In place of calculations or measurements, all entries below give a machine-learned model's estimate of what the named method would yield. Some random noise has been added.

In ML-r²SCAN, the work of adhesion (energy per area to part the interface into relaxed surfaces, leaving the impurity where the energy is lower) associated with NiAl(110) on ThO₂(111) with Al at 0.12 monolayer coverage trapped beneath the film (remark: not checked against measurements) is 0.70 J m⁻².
Note on an interface holding F at 1/2 monolayer coverage between Ru(0001) and C-terminated W₂C(110) (remark: not checked against measurements): interfacial work of separation with ML-r²SCAN is 0.5 J m⁻².
Using ML-r²SCAN, we find that the relaxed separation work (lower of the values for leaving the impurity on the film or on the substrate) for a layer of Rh(001) on a substrate of tetragonal zirconia-structured HfO₂(001) with O at 3/4 monolayer coverage sandwiched between them (remark: not checked against measurements) is about 0.54 J m⁻².
We report the ML-HSE complex binding energy for neutral defects (positive if bound) for the Sc-W pair (Sc_i–W_Al) in theta-alumina as 0.3 eV.
